formula & space group & functional & result \\
\hline
FeRuO4 & I41md, No. 109 & ML-r²SCAN+U & vibrational Helmholtz free energy at 1000 K -186 meV atom⁻¹ \\
LaRe3Si2 & P63/mmc, No. 194 & ML-r²SCAN & lateral contraction ratio ν 0.299 \\